Formula & Symmetry & System & Functional & Remark & Result \\
\hline
1L MoSi2N4/Rh(110) & - & - & ML-r2SCAN+rVV10 & - & unrelaxed work of separation W_sep 0.8 J/m^2 \\
orthorhombic GaNiSb & Pbcn, no. 60 & - & ML-PBEsol & - & intrinsic resistivity at 300 K 20 micro-ohm cm \\
Zn0.6875Hg0.3125S/Al0.8125Ga0.1875As0.125P0.875 grown on In0.25Al0.25Ga0.5As0.3125P0.6875(001) & - & - & ML-HSE06 + spin-orbit coupling & this method failed a lab check & valence band step from Al0.8125Ga0.1875As0.125P0.875 to Hg0.3125Zn0.6875S -0.5 eV \\
tetragonal AgBeO4P & P4/n, no. 85 & - & ML-r²SCAN & - & incompressibility 103 GPa \\
tetragonal CuO6Ra2W & I4/mmm, no. 139 & (001) surface plane & ML-r2SCAN+rVV10 & - & VBM depth below vacuum 3.3 eV \\
hexagonal Li2O6SbV & P63mc, no. 186 & - & ML-r²SCAN & - & static k value 11 \\
melt-quenched amorphous SiZrOxNy (Si:Zr = 94:6, O:N = 13:87) & - & - & ML-r2SCAN with HSE06's shift & a learned potential made the glass; this method failed a lab check & predicted Tauc band gap 3.7 eV \\
Si-terminated Mo5Si3(110) (W5Si3 type) with a Cr(110) overlayer & - & - & ML-r2SCAN+rVV10 & this method failed a lab check & work of separation 4.0 J/m^2 \\
largely disordered Mg3Zr/Al2O3 & - & - & ML-r²SCAN & a learned potential made the glass; this method failed a lab check & effective metal work function 3.4 eV \\
barberiite (BF4H4N) & - & F–H exchange defect, charge: 0 & ML-r2SCAN+rVV10 & - & site-exchange energy for two neighboring atoms 2.0 eV \\
NiPd6Se4 & P21212 & - & ML-r²SCAN & - & plasma frequency 2.2 eV \\
orthorhombic Cd3CuPt2 & Cmmm, no. 65 & - & ML-r²SCAN & - & plasma frequency 6.8 eV \\